Output of a DFT surrogate for materials that may not exist

Calculations on a Ca vacancy defect (Vac_{Ca}) in CsCaInS₃ (cesium calcium indium sulfide) [Pnma] (at the chemical potential limit most favorable to the defect) with ML-r2SCAN with HSE06 band edges (remark: further charges may be stable) yield a formation energy with Fermi level in mid gap of 1.3 eV.

With ML-DFT-r2SCAN, we obtain for Sc₂Mo₃O₁₂ (scandium molybdenum oxide) [C2/c] a mean linear thermal expansion at 300 K of 7 ppm/K.

With ML-DFT-r2SCAN, we obtain for CuTa₂O₆ (copper tantalum oxide) [P2₁/c] (300 K) an isotopically pure lattice thermal conductivity of 5 W/(m K).

With ML-r2SCAN+rVV10, we obtain for Cr(110) on an Y₂SiO₅(001) substrate (remark: this method failed a lab check) a work of separation of 1.4 J/m².